A fitted model's guesses (not calculations):

## RbTeS₃ (P1̄)
ML-r2SCAN+rVV10 results
formation energy: -0.48 eV/atom